Pn-3m SiC2N4(111) deposited on C2/c Bi2Se3O10(100) was studied in ML-r2SCAN+rVV10 (remark: this method failed a lab check), where its interfacial work of separation equals 0.86 J m⁻².
Within ML-DFT (r2SCAN), the interface between Ir3Fe and a-Al2O3 (remark: a learned potential made the glass) is found to have an unrelaxed W_sep of 1.55 J m⁻².
AlRhSe (P2_13) was studied in ML-DFT (r2SCAN), where its static dielectric constant equals 28.2.
Within ML-DFT (r2SCAN), FeRuTe2Ir4 (P4/mmm) is found to have a predicted band gap Eg of 0.00 eV.
Sr2SnSe2S2 (Ama2) was studied in ML-r2SCANh, where its high-frequency dielectric constant ε∞ equals 5.02.
The (0001) surface plane of CaCoSn2 (R-3m) was studied in ML-RPBE, where its ΔE_N (RPBE) equals 0.12 eV.
The (001) surface plane of Al2CaLi2MgN4 (P-1) was studied in ML-DFT (r2SCAN), where its surface formation energy equals 1.30 J m⁻².
Within ML-r2SCAN+rVV10, C6H9N3O2 (P21) is found to have a predicted band gap Eg of 4.01 eV.
A neutral S-site vacancy (V_S) in Cd2Hg8KNdS12 (P-1) (S-rich conditions) was studied in ML-r2SCAN+rVV10, where its E_form equals 1.33 eV.
Nd2O11Po4 (C2/c) was studied in ML-DFT (r2SCAN), where its G-modulus equals 43.3 GPa.
The (112) surface plane of AlB7V4 (I-4m2) was studied in ML-DFT (r2SCAN), where its surface formation energy equals 2.60 J m⁻².
Within ML-r2SCAN+rVV10, Fd-3m Ge(110) deposited on Fd-3m Ge(111) (remark: this method failed a lab check) is found to have an interfacial work of separation of 2.14 J m⁻².
Within an ML model of a dielectric-dependent hybrid + SOC, Ba0.5Pb0.5ZrO3/LaScO3 on PbSnO3(001) (remark: this method failed a lab check) is found to have an Ev(Ba0.5Pb0.5ZrO3) - Ev(LaScO3) of 0.55 eV.
A substitutional Cl impurity at the O site (Cl_O) in H30C28IBr4NO2 (P-1) was studied in ML-r2SCAN with HSE06 band edges (remark: further charges may be stable), where its trap level Et − Ev (+/0) equals 1.28 eV.
Within ML-DFT (r2SCAN), amorphous SiO2/HfO2 with an oxide layer of 75% Cs and 25% Mo (remark: a learned potential made the glass; this method failed a lab check; the HfO2 is largely crystalline) is found to have a threshold voltage shift of -1.741 V.
Within ML-r2SCAN+rVV10, In7Te10 (R32) is found to have a bulk modulus K of 19.1 GPa.
Within an ML model of a dielectric-dependent hybrid + SOC, the BaZrO3/Y0.5La0.5LuO3 heterojunction, (001) orientation, at the in-plane lattice constant of Ba0.5Sr0.5Zr0.25Ti0.75O3 (remark: this method failed a lab check) is found to have an Ev(BaZrO3) - Ev(La0.5Y0.5LuO3) of -0.90 eV.
Within ML-DFT (r2SCAN), Cu5IrNb14PdTa (P1) is found to have a plasma energy of 2.98 eV.
K3PuO4(OH)2·2H2O (P21/c) was studied in ML-DFT (r2SCAN), where its static dielectric constant equals 7.4.
a Rh2Ge/ZnO(000-1) stack was studied in ML-r2SCAN with HSE06 band edges (remark: this method failed a lab check), where its n-type SBH equals 0.12 eV.
K2Al2(PO4)2(SO4) (Cc) was studied in ML-r2SCAN+rVV10, where its ΔHf equals -2.60 eV per atom.
Within ML-DFT (r2SCAN), the (112) surface plane of Mg2Pt (Pnma) is found to have an electron work function of 3.93 eV.
Within ML-DFT (r2SCAN), CuLi2Si (P6_3/mmc) is found to have a ΔHf of -0.24 eV per atom.
Within ML-r2SCAN with hybrid band edges, an InSb channel with an a-BLaO3 dielectric (remark: a learned potential made the glass; this method failed a lab check) is found to have a CBO (BLaO3 relative to InSb) of 3.89 eV.